Estimated by a model fitted to DFT

[ML-estimated r2SCAN+rVV10] Ba(110) on TaC(001) (rock salt structure) (remark: this method has passed no lab check, and failed one on pairs that react): reversible work per unit area to separate the interface into two free surfaces = 1.35 J/m^2
[ML-estimated r2SCAN+rVV10] cubic TmAu (111) on trigonal BaMg₂P₂ (101̄1) (remark: this method failed a lab check: work of separation): work per unit area to separate the interface into two free surfaces = 1.35 J/m^2
[ML-estimated r2SCAN+rVV10] CuPd(110) on Al-ended Ti2AlN(0001) (211 MAX structure) (remark: this method has passed no lab check, and failed one on pairs that react): reversible work per unit area to separate the interface into two free surfaces = 4.01 J/m^2
[ML-estimated r2SCAN+rVV10] cubic V₃Ge (100) on orthorhombic Ag₃Sn (001): work per unit area to separate the interface into two free surfaces = 2.49 J/m^2
[ML-estimated r2SCAN+rVV10] orthorhombic Ti₃B₄ (001) on trigonal Sm₂O₂S (0001) (remark: this method failed a lab check: work of separation): work per unit area to separate the interface into two free surfaces = 2.22 J/m^2
[ML-estimated r2SCAN+rVV10] hexagonal Cr₂AlC (0001) on bcc Li (100): work per unit area to separate the interface into two free surfaces = 2.22 J/m^2
[ML-estimated r2SCAN+rVV10] R-3m KLuS2(10-14) on P63/mmc Li3As(10-10): work per unit area to separate the interface into two free surfaces = 0.56 J/m^2
[ML-estimated r2SCAN+rVV10] R-3m SrSn2As2(0001) on Pmn21 Cu3AsS4(010) (remark: this method failed a lab check: work of separation): work per unit area to separate the interface into two free surfaces = 0.41 J/m^2
[ML-estimated r2SCAN+rVV10] C40 NbGe₂ (0001) on rocksaline MgMoN₂ (0001) (remark: this method failed a lab check: work of separation): work per unit area to separate the interface into two free surfaces = 1.95 J/m^2
[ML-estimated r2SCAN+rVV10] Fe (110) bonded to anti-rutile-type Ti₂N (110) (remark: this method has passed no lab check, and failed one on pairs that react): reversible work per unit area to separate the interface into two free surfaces = 3.93 J/m^2
[ML-estimated r2SCAN+rVV10] tetragonal TiAl (001) on hexagonal ScB₂ (0001): work per unit area to separate the interface into two free surfaces = 7.9 J/m^2
[ML-estimated r2SCAN+rVV10] rhombohedral KYS₂ (101̄4) on orthorhombic LaScO₃ (111): work per unit area to separate the interface into two free surfaces = 1.08 J/m^2